Machine-learning estimates, not calculations

When cubic ZnS(110) with a NiMnSb(100) overlayer is calculated with ML-predicted r2SCAN+rVV10 (remark: this method failed a lab check: work of separation), the ideal work of separation (W_sep) is 1.2 J/m².
When Pt3Si(10-1) with a CoGa(110) overlayer is calculated with ML-predicted r2SCAN+rVV10, the ideal work of separation (W_sep) is 3 J/m².
When Pm-3m TiRe(100) on R3m CsGeI3(11-20) is calculated with ML-predicted r2SCAN+rVV10 (remark: this method failed a lab check: work of separation), the ideal work of separation (W_sep) is 1.9 J/m².
We ran ML-predicted r2SCAN+rVV10 on SmSI(0001) with a BP(110) overlayer and found that its ideal work of separation (W_sep) is 0.2 J/m².
When P63/mmc Be(10-10) on R-3m NaInSe2(11-20) is calculated with ML-predicted r2SCAN+rVV10 (remark: this method failed a lab check: work of separation), the ideal work of separation (W_sep) is 1.2 J/m².
When Pm-3m SrTl(110) on Pm-3n V3Si(110) is calculated with ML-predicted r2SCAN+rVV10, the ideal work of separation (W_sep) is 2.1 J/m².
When Al(001) deposited on Si3N4(10−10) (β-silicon nitride structure) is calculated with ML-predicted r2SCAN+rVV10 (remark: this method failed its lab check), the separation work is 2.4 J/m².
We ran ML-predicted r2SCAN+rVV10 on Nb2C(100) with a MgAu(110) overlayer and found that its ideal work of separation (W_sep) is 2.4 J/m².
We ran ML-predicted r2SCAN+rVV10 on Sr(111) on HfGeO4(112) (scheelite structure) (remark: this method failed a lab check: a work of adhesion's change between two substrates) and found that its separation work is 2.5 J/m².
When Pm-3m LuMg(100) on P63/mmc Ti2AlN(0001) is calculated with ML-predicted r2SCAN+rVV10, the ideal work of separation (W_sep) is 3 J/m².
We ran ML-predicted r2SCAN+rVV10 on ScN(100) with a TaMoN(001) overlayer (remark: this method failed a lab check: work of separation) and found that its ideal work of separation (W_sep) is 4 J/m².
We ran ML-predicted r2SCAN+rVV10 on PdSb2(110) with a TiSi(001) overlayer and found that its ideal work of separation (W_sep) is 2 J/m².